| Formula | Space group | Method | Room-temperature resistivity [uOhm cm] |
|---|---|---|---|
| La2Al6Ge3 | R-3c | ML-r²SCAN | 41.5 |